Rough figures, taken from calculations and perturbed at random.

According to approximate r2SCAN+rVV10, the ideal work of separation for P41212 TeO2(100) covered by Cmcm TiSi2(010) (remark: this method failed a lab check: work of separation) equals about 2.08 J m⁻².
Modelling the Ga-doped a-Ti0.50(Si,Ge)0.50/Si0.5Ge0.5 interface (sample 2, dopant on Si site 2 in layer 2, coordination 1 Ti + 2 Ge + 2 Si) with approximate r2SCAN (Ansatz, unrelaxed), one finds that the ΔSBH for electrons is about 0.16 eV.
Using approximate HSE06, we find that the binding energy (neutral defects, positive means attraction) for the Hf_{In}–V_{Zn} center in InGaZnO4 (P2/m, ordered mixed crystal) (remark: the host may rearrange around v_Zn(0)) is about 2.3 eV.
[approximate HSE06 with spin–orbit coupling] The valence band discontinuity ΔE_v (positive if higher in GaSb) for GaSb/In0.1875Ga0.8125P0.25Sb0.75 on GaSb(001) is about -0.01 eV.
For Si on Al's site next to a vacancy of N in wurtzite AlN (P63mc), the binding energy (Si_{Al}^1+ + V_{N}^1+ ⇌ (Si_{Al}-V_{N})^2+, positive means attraction) expected from approximate HSE06 is -1.30 eV.
Density functional theory with approximate r2SCAN+rVV10 with HSE06 band edges puts the conduction band discontinuity ΔE_c (positive if higher in As2SO6) for P21212 As2SO6(001) on P42/mnm SnO2(101) at 4.2 eV.
Note that the approximate HSE06 conduction band discontinuity ΔE_c (positive if higher in Si0.75Ge0.25) for the interface between the Si0.75Ge0.25 film and the Si(110) substrate (remark: the alloy is an ordered stand-in) is about -0.07 eV.
The approximate r2SCAN result for the minimum energy found with respect to the nearest pair for charge +1 and defect–defect distance 3.49 Å of Al on Ti's site next to a vacancy of O in rutile TiO2 (P42/mnm) (remark: sensitive to the host's soft mode) is about 0.3 eV.
Turning to the Al0.25Ga0.75As/GaAs(001) heterostructure with an interfacial As atom replaced by Se (impurity sheet density 1.56×10¹⁴ cm⁻²), the approximate r2SCAN interfacial segregation energy relative to bulk GaAs amounts to about -0.01 eV.
Here the (1+/2+) defect level below the bottom of the conduction band for the Si_{Sc}–Zr_{Sc} center in cubic Sc2O3 (Ia-3) is given by approximate HSE06 as 0.79 eV.
At the approximate HSE06 with spin–orbit coupling level, the conduction band discontinuity ΔE_c (positive if higher in InAs0.9375Sb0.0625) for the GaAsSb (Sb fraction 0.8125)/InAsSb (Sb fraction 0.0625) interface on GaSb(001) is about -0.8 eV.
As for the As_{B}–As_{B} center in cubic BAs (remark: at or just beyond a band edge in HSE06), the (1-/0) defect level above the top of the valence band with approximate r2SCAN comes out at about 1.44 eV.
